The numbers that follow are not calculations or measurements: all are machine-learned estimates of what the specified method would give. Some random noise has been added.

What does ML-estimated DFT (r2SCAN) give for the relaxed separation work (lower of the values for leaving the impurity on the film or on the substrate) of Au(001) on LiTaO₃(101̄0) (lithium niobate structure) with B at an areal density of 2.8 nm^-2 trapped beneath the film (remark: not checked against measurements)? 0.9 J m-2.
If ML-estimated DFT (r2SCAN) is used for the Nb_i defect at the boundary between Si(111) and a film of PdCoO₂ (remark: an idealized interface), the resulting minimum segregation energy (interface minus semiconductor interior, at the most favourable site) is about -0.7 eV.
Question: For the Mo interstitial located at the Ge(100)/PtIn₂ (relaxed from COD 9009697) boundary (remark: an idealized interface), what is the segregation energy (negative when the best interface site is more stable than a site inside the semiconductor) in ML-estimated DFT (r2SCAN)? Answer: about -2.66 eV.
Property: work of adhesion (energy per area to part the interface into relaxed surfaces, leaving the impurity where the energy is lower); system: an overlayer of Sb(0001) on NiSi(011) (MnP structure) with 1.2e15 Si atoms per square centimetre at the buried interface (remark: not checked against measurements); ML-estimated DFT (r2SCAN) value: 0.3 J m-2.
Entry for a vacant site bordered by one P and one S in substitutional positions in Si (remark: all defects neutral): ML-estimated hybrid DFT (HSE06) total cluster binding energy = about 4.72 eV.
Using ML-estimated DFT (r2SCAN), we find that the work of separation after relaxation for the NiAl(110)/TaN(110) (rock salt structure) junction incorporating a sheet density of 8.6e14 O atoms per cm² (remark: not checked against measurements) is about 0.0 J m-2.
With exchange and correlation described by ML-estimated r2SCAN+rVV10, the work of separation (relaxed separated slabs minus the joined interface, per unit area, with the impurity on its preferred side) for Y₂SiO₅(001) (X2 oxyorthosilicate structure) coated with Pd(111), with Mn at 4.1 atoms per nm² at the boundary (remark: this method failed a lab check: a work of adhesion's change between two substrates) is about 2.29 J m-2.
What does ML-estimated r2SCAN+rVV10 give for the work of separation (relaxed, with the impurity staying on whichever surface gives the lower energy) of an interface holding 6.3 atoms of S per square nanometre between Ga(010) and ZrO₂(110) (polar orthorhombic hafnia structure) (remark: this method failed a lab check: a work of adhesion's change between two substrates)? 1.32 J m-2.
The binding energy (positive if they attract) (between neutral defects) that ML-estimated hybrid DFT (HSE06) assigns to the (Cl<sub>Ge</sub>–Ta<sub>Ge</sub>) defect complex in diamond-cubic germanium is 1.79 eV.
If ML-estimated r2SCAN+rVV10 is used for an interface holding a sheet density of 1.2e15 C atoms per cm² between Ir(001) and Al₂O₃(0001) (corundum structure) (remark: this method failed a lab check: a work of adhesion's change between two substrates), the resulting separation energy per unit area (after relaxation, impurity kept on the side that minimizes the energy) is 1.3 J m-2.
The binding energy of the complex (positive if bound) for neutral pair from neutral constituents for the Cr_{i}–Re_{Sc} complex in C-type Sc2O3, according to ML-estimated hybrid DFT (HSE06), is about 1.81 eV.
